Estimated by a model fitted to DFT

When interstitial aluminum (Al_i) diffusion in β-gallia (+1 charge state) is calculated with ML-predicted DFT-r2SCAN, the migration barrier is 1.26 eV.
When interstitial molybdenum (Mo_i) diffusion in θ-aluminium oxide (+3 charge state) is calculated with ML-estimated DFT-r2SCAN, the migration barrier is 1.48 eV.
When interstitial antimony (Sb_i) diffusion in zircon-type hafnium orthosilicate (+1 charge state) is calculated with surrogate DFT-r2SCAN, the migration barrier is 0.69 eV.
When interstitial titanium (Ti_i) diffusion in zinc blende cadmium(II) telluride (+4 charge state) is calculated with ML-predicted DFT-HSE06, the migration barrier is 1.44 eV.
We ran surrogate DFT-HSE06 on Ga migration by the interstitial mechanism in Si3N4 (P63/m) (β-phase, charge 0) and found that its migration barrier is 0.27 eV.
We ran ML-predicted DFT-r2SCAN on interstitial chromium (Cr_i) diffusion in rutile titania (+1 charge state) and found that its migration barrier is 1.3 eV.
We ran ML-predicted DFT-r2SCAN on germanium-vacancy-assisted migration of germanium-site tungsten in diamond-cubic germanium (-2 charge state) and found that its migration barrier is 1.59 eV.
When Au migration by the interstitial mechanism in HfO2 (Pca21) (polar orthorhombic, charge +2) is calculated with ML-estimated DFT-r2SCAN, the migration barrier is 1.74 eV.
When As migration by the interstitial mechanism in SiC (P63mc) (4H, charge +1) is calculated with ML-estimated DFT-HSE06, the migration barrier is 2.31 eV.